| Formula | Method | Remark | Hole barrier from the film into the substrate [eV] |
|---|---|---|---|
| SrMg₂Bi₂(0001)/CsGeI₃(112̄0) heterointerface | ML-r2SCAN+rVV10 with HSE06 band edges | - | 1.4 |
| CaCN₂(112̄0)/AlInN₂(010) [wurtzite (10-10)] heterointerface | ML-r2SCAN+rVV10 with HSE06 band edges | - | -0.3 |
| F-43m YNiBi(100) on Pm-3m BaZrO3(100) | ML-r2SCAN+rVV10 with HSE06 band edges | - | 4.1 |
| R3m GeTe(11-20) on Pm-3m CsAu(110) | ML-r2SCAN+rVV10 with HSE06 band edges | - | 0.5 |
| RbErS₂(0001)/Sb₂Te₃(0001) heterointerface | ML-r2SCAN+rVV10 with HSE06 band edges | 4f levels left out | 0.3 |
| Fm-3m RbBr(110) on F-43m ZnSe(100) | ML-r2SCAN+rVV10 with HSE06 band edges | - | -1.9 |
| KLaO₂(0001)/SiC(100) [F4̄3m] heterointerface | ML-r2SCAN+rVV10 with HSE06 band edges | - | 0.9 |
| Bi₂Se₃O₁₀(100)/Sr₂NI(101̄1) heterointerface, coincidence cell 2 | ML-r2SCAN+rVV10 with HSE06 band edges | - | -3.0 |
| P42/ncm AuI(001) on P-3m1 Ba3MgNb2O9(11-20) | ML-r2SCAN+rVV10 with HSE06 band edges | - | 1.9 |
| P-3m1 Nd2O2S(0001) on I41/a HfGeO4(001) | ML-r2SCAN+rVV10 with HSE06 band edges | 4f levels left out | 2.0 |
| LaRhO₃(110)/HoCu₂O₂(100) [I4₁/amd] heterointerface | ML-r2SCAN+rVV10 with HSE06 band edges | 4f levels left out | -0.4 |
| hexagonal MoS₂(0001)/AgBr(100) heterointerface | ML-r2SCAN+rVV10 with HSE06 band edges | - | 0.0 |